ML estimates for possibly hypothetical materials (not simulated directly).

## NbSb₂(101̄)/Mg₃P₂O₈(011) Schottky contact
ML-r2SCAN+rVV10 with HSE06 band edges results
remark: this method failed a lab check
electron barrier: 3.2 eV

## Ga3InP4 [I-42m], P on In's site
ML-r2SCAN with HSE06 band edges results
remark: further charges may be stable
transition level above valence band (+1/0): 1.2 eV

## Ca₂(OH)₂BrF [Pmc2₁]
ML-r2SCAN+rVV10 results
bulk modulus: 48 GPa

## Si–La–Mg–Al–O glass (27.9 at.% Si, 2.4 at.% La, 2.4 at.% Mg, 2.1 at.% Al and 65.1 at.% O)
ML-HSE results
remark: a learned potential made the glass
predicted gap with tail states: 5.8 eV

## Sr₂BeGeSe₄ [I4̄]
ML-r2SCAN, quasi-harmonic to first order results
mean linear thermal expansion at 300 K by r2SCAN: 17 10⁻⁶/K

## Zn₈SbPSe₇S₅ [C2/m]
ML-r2SCAN+rVV10 results
remark: without LO-TO splitting
top optical phonon: 404 cm-1

## K₂PaMoN₆ [P1]
ML-r²SCAN results
hole mass: 3 m_e

## Hf–Al–Zn–O glass (19.7 at.% Hf, 11.9 at.% Al, 5.6 at.% Zn and 62.8 at.% O)
ML-r2SCAN+rVV10 results
remark: a learned potential made the glass
density: 7.4 g/cm³

## BaS₃(100)/Cs₂ZrCl₆(111) heterojunction
ML-r2SCAN+rVV10 with HSE06 band edges results
valence offset (film less substrate): 2.6 eV

## Zr₃Co₃Ga [Cmcm], (010)-oriented surface
ML-r²SCAN results
work function: 3.4 eV

## Al–Si–O glass (29 at.% Al, 9.2 at.% Si and 61.8 at.% O)
ML-r²SCAN results
remark: a learned potential made the glass
formation energy: -3.1 eV/atom

## amorphous SiO2/HfO2 with an oxide layer of 50% B and 50% Pm
ML-r²SCAN results
remark: a learned potential made the glass; this method failed a lab check; the HfO2 is largely crystalline
threshold shift: -0.37 V

## Cu(111) on CaO(001) (rock salt structure)
ML-r2SCAN+rVV10 with HSE06 band edges results
electron barrier: 2.8 eV

## stack of two AuLiCl₄ monolayers
ML-r2SCAN+rVV10 results
remark: this method failed a lab check
work of separation: 0.21 J/m²

## Zn₅N₃ [P4/mbm], (221)-oriented surface
ML-r²SCAN results
work function: 4.3 eV

## amorphous Ge30Sb36Se23Te11
ML-r2SCAN+D3 results
remark: a learned potential made the glass
formation energy: 0.0 eV/atom

## SiGe(001) covered by Zr₂Ag
ML-r²SCAN results
interface energy: -1.1 J/m²

## amorphous Si74Ta17B9 oxide
ML-r2SCAN with HSE06's shift results
remark: a learned potential made the glass; this method failed a lab check
predicted Tauc gap: 5.6 eV

## ScMgHf₂ [P4mm]
ML-r²SCAN results
bulk modulus: 70 GPa

## Ti–Nb–Bi–Si–O glass (14.7 at.% Ti, 9.5 at.% Nb, 5.2 at.% Bi, 3.3 at.% Si and 67.4 at.% O)
ML-r2SCAN with HSE06's shift results
remark: a learned potential made the glass; this method failed a lab check
predicted Tauc gap: 4.0 eV

## interface of In₀.₆₂₅Al₀.₃₇₅As₀.₈₇₅Sb₀.₁₂₅ with In₀.₄₃₇₅Ga₀.₅₆₂₅As₀.₇₅Sb₀.₂₅ on a (110) InP substrate
ML-HSE06 + SOC results
remark: this method failed a lab check
hole barrier from the first layer into the second: -0.3 eV

## Sr₂TbAs₃Se₁₀ [R3]
ML-r2SCAN+rVV10 results
remark: 4f levels left out
predicted band gap: 1.6 eV

## SrAl4Sb2Te2PbO14 [Cc]
ML-HSE results
electronic permittivity: 3.8

## TiAlFe₃Pd₁₂ [P2₁]
ML-r²SCAN results
shear modulus: 59 GPa

## LiMgAu₃ [P2₁/m], (103̄)-oriented surface
ML-r²SCAN results
surface energy: 0.8 J/m2

## C₁₂H₂₀BPSi [P2₁]
ML-HSE results
predicted band gap: 5.2 eV

## amorphous SiO₂/HfO₂ stack with an oxide layer whose cations are 50% niobium and 50% scandium at a combined areal density of 10.9×10¹⁴ cm⁻²
ML-r²SCAN results
remark: a learned potential made the glass; this method failed a lab check; the HfO2 is largely crystalline
threshold shift: -0.11 V

## amorphous Al66Co25B9 oxynitride with 17% N
ML-r2SCAN+rVV10 results
remark: a learned potential made the glass
density: 3.5 g/cm³

## Bi₂O₃(010) covered by Zn(0001)
ML-r2SCAN+rVV10 with HSE06 band edges results
electron barrier: 1.1 eV

## BeCrO₄ [P6₃/mmc]
ML-r²SCAN results
bulk modulus: 48 GPa

## Zr₆B₃Pb₃C [R3m]
ML-r²SCAN results
bulk modulus: 121 GPa

## Ta8V7Cr2RuW6 [P4/mmm], (111) surface
an ML model of the study of adsorption in HSE06 (starting from r2SCAN's structures) results
adsorption energy of OH by HSE06: -1.9 eV